Estimates for ideal, clean interfaces

Hf$_2$Si(101) covered by V(100) by estimated r2SCAN+rVV10 -> ideal work of separation (W$_{sep}$) 3.74 J m-2
P-6m2 ZrTe(10-11) on Fm-3m DyH2(111) by estimated r2SCAN+rVV10 -> ideal work of separation (W$_{sep}$) 1.66 J m-2
Pb$_3$O$_4$(100) covered by CaO(100) by estimated r2SCAN+rVV10 -> ideal work of separation (W$_{sep}$) 0.82 J m-2
I4/m Hf5Te4(100) on P42/n Zr3Ge(100) by estimated r2SCAN+rVV10 -> ideal work of separation (W$_{sep}$) 1.69 J m-2
LuN(100) covered by ScSb(100) by estimated r2SCAN+rVV10 (remark: this method failed a lab check: work of separation) -> ideal work of separation (W$_{sep}$) 0.9 J m-2
P21/m ZrTe3(001) on Fd-3m HfMo2(100) by estimated r2SCAN+rVV10 -> ideal work of separation (W$_{sep}$) 2.71 J m-2
P4/mcc NbTe4(110) on P63/mmc Os(10-10) by estimated r2SCAN+rVV10 -> ideal work of separation (W$_{sep}$) 1.98 J m-2
PrOI(001) covered by SmRh(111) by estimated r2SCAN+rVV10 (remark: this method failed a lab check: work of separation) -> ideal work of separation (W$_{sep}$) 0.52 J m-2
fcc Co(110) covered by Mo$_3$Si(110) by estimated r2SCAN+rVV10 -> ideal work of separation (W$_{sep}$) 5.04 J m-2
TiAl$_3$(001) covered by MnGa(001) by estimated r2SCAN+rVV10 -> ideal work of separation (W$_{sep}$) 4.27 J m-2
VTc(111) covered by Pd$_4$Se(001) by estimated r2SCAN+rVV10 -> ideal work of separation (W$_{sep}$) 5 J m-2
ZrSiS(001) covered by Zr$_3$O(10$\bar{1}$1) by estimated r2SCAN+rVV10 -> ideal work of separation (W$_{sep}$) 2.03 J m-2